Values estimated by a neural network for materials that may not exist.

Within ML-r²SCAN with HSE06 band edges, a fluorine vacancy defect (Vac(F)) in LaP₂O₆F in P1̄ (remark: further charges may be stable) is found to have a charge-state transition level (0/1-) under the CBM of 2.84 eV.

Within ML-r²SCAN, CuMg in Pm3̄m is found to have a resistivity–mean free path product (ρλ) of 8.1 ×10⁻¹⁶ Ω m².

LaNiPtZn2 in P4/nmm was studied in ML-r²SCAN, where its visible light transmission (VLT) through a 10 nm film equals 26.1 %.

Within ML-r²SCAN, InZn₂AtTe₆ in P2₁/c (evaluated at temperature T = 300 K) is found to have a c-axis phonon thermal conductivity k_ph of 0.63 W/mK.

NiCoMg₁₄O₁₆ in P4/mmm (evaluated at temperature T = 300 K) was studied in ML-r²SCAN+U, where its frequency ω at which the normalized cumulative κ_L reaches 90% equals 294 cm⁻¹.

AlZn₃Au in I4mm was studied in ML-r²SCAN, where its elastic stiffness constant C44 equals 40.2 GPa.

FeHfLi₂K₅As₃ in P1̄ (evaluated at temperature T = 300 K) was studied in ML-r²SCAN, where its percentage of κ_lat carried by phonon coherences equals 16.0.

FeNbTaCs₂O₇ in Imm2 was studied in ML-r²SCAN with spin–orbit coupling, where its conduction-band spin-splitting coefficient α equals 0.0862 eV Å.

Within ML-r²SCAN, PtCoTiSi in P2₁/m is found to have a Young's modulus (Y) of 215 GPa.

ZrHSeBr in R3m was studied in ML-r²SCAN+rVV10 shifted to the HSE06 gap, where its refractive index at 589 nm for light polarized along c equals 2.78.

Within ML-r²SCAN, Ca2Ir3PtAu4 in P-4m2 is found to have an ε_2 at 0.5 eV excluding the intraband (Drude) term of 68.

Within ML-r²SCAN, Gd₂BaO₄ in Cmcm is found to have a reflectivity below the band gap of 0.116.

Within ML-r²SCAN, In₃Pd₂NiLa₃ in P6̄2m is found to have a longitudinal acoustic velocity of 3.72 km/s.

Ir₃Ga₂TaCa₃ in I4₁/amd was studied in ML-r²SCAN, where its CIELAB lightness L* equals 73.8.

Within ML-r²SCAN+rVV10, ordered Mg₀.₂₅Zn₀.₇₅Te₀.₂₅S₀.₇₅ in Pm is found to have a negative ratio of transverse to axial strain of 0.316.

Au₈Ca₁₅Ra₅O₃₂ in C222 was studied in ML-r²SCAN with spin–orbit coupling, where its CB spin splitting equals 0.1 meV.